These calculated values have been blurred a little, so none is exact

approximate DFT-HSE06 run on monoclinic HfO2 [P21/c], Ca on Hf's site next to interstitial Li (remark: the host may rearrange around Ca_Hf–Li_i(+1)) finished: charge-state transition level (1+/1−) referenced to the VBM = 0.91 eV
approximate DFT-HSE06 run on diamond cubic Si [Fd-3m], Se on Si's site next to interstitial Ni finished: E_bind (positive if bound) for Fermi level at the valence band maximum = -0.22 eV
approximate DFT-HSE06 run on theta-Al₂O₃, Vac_O-Vac_Al finished: charge-state transition level (2−/3−) referenced to the VBM = 5.79 eV
approximate DFT-HSE06 run on baddeleyite (ZrO₂), Hᵢ-F_O finished: E_bind (positive if bound) for Fermi level in the middle of the gap = 0.06 eV
approximate DFT-HSE06 run on ordered Hf₀.₅Zr₀.₅O₂ [Pc], Hᵢ-Ti_Hf, compositionally ordered alloy finished: charge-state transition level (2−/3−) referenced to the VBM = 4.87 eV